crystal & symmetry & theory & valence-band separation Ev1 − Ev2 within the VBM spin channel [eV] \\
\hline
C₂H₈Br₃VNO & P1̄ & ML-r2SCAN+rVV10 & 0.01 \\
NiCaV4O12 & P1 & ML-r2SCAN+U & 0.07 \\
B30H30CoF6P6O2 & P-1 & ML-r2SCAN+rVV10 & 0.24 \\
CoMg₁₄O₁₆Zn & Pmmm & ML-r2SCAN+U & 0.06 \\
CsYNiSe3 & Cmcm & ML-r2SCAN+rVV10 & 0.04 \\
Ba₂Fr₂NpO₆ & C2/m & ML-r2SCAN & 0.76 \\
Ba2FeSbO5 & Pnma & ML-r2SCAN+rVV10 & 0.00 \\
CaCr(PS4)2 & P4122 & ML-r2SCAN+U & 0.00 \\
LiO₂Pu & P2₁/c & ML-r2SCAN & 0.01 \\
Al₃CuO₅ & P1̄ & ML-r2SCAN & 0.15 \\
ClCoO₄Tc & C2/m & ML-r2SCAN+U & 0.04 \\
apatite-type Ba₅ClO₁₂V₃ & - & ML-r2SCAN & 0.00 \\
Cr₄Hf₄LiNa₃S₁₆ & Cm & ML-r2SCAN & 0.03 \\
As₂MnNa₂S₆ & P2₁ & ML-r2SCAN & 0.02 \\
MnS₄Sb₂ & C2/m & ML-r2SCAN+rVV10 & 0.12 \\
CrMo₇O₂₅Ta₃ & Pnnm & ML-r2SCAN+U & 0.01 \\
NaGdZn2F8 & P21/c & ML-r2SCAN & 0.00 \\
Ba₃NiO₉Sb₂ & P6₃mc & ML-r2SCAN+U & 0.00 \\
Ca₂CuLa₂O₁₂Ti₃ & P4/mmm & ML-r2SCAN & 0.75 \\
RhMoO4 & P-3 & ML-r2SCAN+U & 0.09 \\
Bi₃NpRb₃Te₈ & R3̄m & ML-r2SCAN+rVV10 & 0.01 \\
Cu₃O₉W₂ & Pnma & ML-r2SCAN & 0.00 \\
K2NaGdF6 & I4/m & ML-r2SCAN & 0.00 \\
B₂Cl₆U & P2₁/c & ML-r2SCAN+U & 0.00 \\